Estimates, from a fitted model

Columns: ML-estimated Debye temperature [K]; ML-estimated coefficient of thermal conductivity [W/m·K]
Na8Ga1.2Y0.8O7 [P21/c] | 439, 2.41
YPd2 | 268, 24.0
Ba3SnTe5 | 152, 0.58
CrSnTe3 | 181, 1.20
SrSbPd | 221, 19.7
Bi0.85Ga0.15Pt | 169, 12.2
La6MoO12 | 380, 2.12
Cd6Ga2Ge2S11 | 236, 1.26
Mn3Ge2Te6 [P-31c] | 156, 1.50
CsTm3Zn4Sb3P3 | 231, 1.51
Fe2HgO4 [Pnma] | 345, 4.25
KFeSi | 272, 5.8
FeTa2V2O11 | 406, 3.00
Ba2MnP2 | 238, 1.52
Fe2PrRh3 | 288, 16.2
GaGeFe | 370, 8.2